Neural-network predictions

We ran ML-HSE06 on Nb2TeO8 (space group C2/m) and found that its estimated band gap is 3.79 eV.
We ran ML-r2SCAN on BP(001) contacted by Zr2Ni and found that its interfacial energy is 0.07 J/m2.